Approximate values: calculated results with some random noise added.

The approximate r2SCAN number for the GB segregation free energy of Ca solute in Ta at 900 K is -1.2 eV.
Modelling diffusion of the Si_Ta-V_Ta complex in rock-salt TaC (Fm-3m, #225) (remark: The lowest form has the vacancy as far from the guest as the definition allows, so they may repel, and be kept together only by the definition) with approximate r2SCAN, one finds that the 3D migration barrier is about 3.84 eV.
Approximate PBE0 predicts the trap level E_t − E_v (2-/4-) for the V_O-V_O associate in wurtzite BeO (P6₃mc, #186) (remark: v_O–v_O(-4) may not be converged) to be 9.2 eV.
With exchange and correlation described by approximate HSE06, the metastable trap depth E_c − E_t (3-/4-) for the point defect V_Zr in monoclinic HfZrO₄ (Pc, #7, ordered alloy) (remark: v_Zr can rearrange into a lower defect) is 3.9 eV.
Estimated ΔE_c (In₀.₁₈₇₅Al₀.₈₁₂₅As₀.₇₅Sb₀.₂₅ relative to In₀.₃₁₂₅Al₀.₆₈₇₅As₀.₈₇₅Sb₀.₁₂₅) for the In₀.₃₁₂₅Al₀.₆₈₇₅As₀.₈₇₅Sb₀.₁₂₅/In₀.₁₈₇₅Al₀.₈₁₂₅As₀.₇₅Sb₀.₂₅ interface, (001) orientation, at the in-plane lattice constant of InP (approximate HSE06 + SOC): -0.06 eV.
